Machine-learning estimates for possibly hypothetical materials:

Task: estimate the ML-r2SCAN result for orthorhombic MnNb3Al3Co (space group Pmm2).
Answer: shear modulus 94 GPa

Q: What does ML-r2SCAN+rVV10 with HSE06 band edges give for P63/mmc MnSb(10-10) on F-43m AlP(111)A (remark: this method failed a lab check)?
A: The electron barrier is 0.75 eV.

Q: What does ML-r2SCAN+rVV10 with HSE06 band edges give for monolayer WSSe (Se side down) on Ir(110) (remark: this method failed a lab check)?
A: The electron barrier is 1.05 eV.

Task: estimate the ML-r2SCAN result for the (311) face of cubic Fe2PtSi (space group F-43m).
Answer: surface energy 1.80 J/m2

Task: estimate the ML-r2SCAN+rVV10 result for amorphous Ta92Bi8 oxide (remark: a learned potential made the glass).
Answer: Young's modulus 88 GPa

Q: What does ML-r2SCAN+rVV10 with HSE06 band edges give for Ti(0001) on MgTiO3(0001) (ilmenite structure)?
A: The electron barrier is 0.49 eV.

Q: What does ML-r2SCAN+rVV10 give for Pt3Sn (111)/1L-phosphorene?
A: The unrelaxed work of separation is 2.09 J/m².

Task: estimate the ML-r2SCAN, quasi-harmonic to first order result for cubic Hf3AlN (space group Pm-3m).
Answer: mean linear thermal expansion at 300 K by r2SCAN 6.3 10⁻⁶/K

Task: estimate the ML model of a learned potential result for amorphous Sb14Ga12Te61Se13.
Answer: density 5.61 g/cm³

Q: What does ML-r2SCAN+rVV10 give for a neutral vacant Se site in monoclinic BaTeSe3 (space group P21/c) (Se-rich)?
A: The formation energy is 0.63 eV.

Q: What does ML-r2SCAN+rVV10 with HSE06 band edges give for P63/mmc WS2(0001) on P-3m1 Mg3P2(01-11), fit 3?
A: The valence offset (film less substrate) is -0.78 eV.

Q: What does ML-r2SCAN+U+rVV10 give for cubic Tl2MnCl6 (space group Fm-3m)?
A: The hole mass is 1.48 m_e.

Task: estimate the ML-r2SCAN with hybrid band edges result for the amorphous Al0.9Ta0.1O1.16N0.29/1L-WSe2 insulator-semiconductor interface (remark: a learned potential made the glass; this method failed a lab check).
Answer: electron barrier 1.23 eV

Q: What does ML-r2SCANh give for orthorhombic TeSO4 (space group Ima2)?
A: The predicted band gap is 4.29 eV.

Task: estimate the ML-HSE06 result for CH10AlFN2O6P2 (space group Cmcm).
Answer: predicted band gap 7.45 eV

Q: What does ML-r2SCAN give for tetragonal RbGa3As2S2 (space group P-4m2)?
A: The electronic permittivity by r2SCAN is 7.06.